Estimated by a model fitted to DFT

YB6(111) grown on Ca2SnO4(010) by ML-r2SCAN+rVV10 (remark: this method failed a lab check: work of separation) -> ideal work of separation 2 J m-2
Ti3O(0001) grown on CaNb2O4(010) by ML-r2SCAN+rVV10 (remark: this method failed a lab check: work of separation) -> ideal work of separation 1.6 J m-2